{"compound": "amorphous S78Ga12As10", "method": "ML-r2SCAN+rVV10", "remark": "a learned potential made the glass", "material density [g/cc]": 2.61}
{"compound": "amorphous Ge55In45 oxide", "method": "ML-r2SCAN+rVV10", "remark": "a learned potential made the glass", "material density [g/cc]": 5.51}